# Machine-learning estimates for possibly hypothetical materials (not simulated directly)

ML-r²SCAN predicts that ordered Ba2CuW0.5Mo0.5O6 (space group No. 83) has an atomisation energy per atom of 5.7 eV atom⁻¹.
ML-r2SCAN+rVV10 gives SbAsSe3 (space group No. 156) an average sound speed v_avg of 2.1 km/s.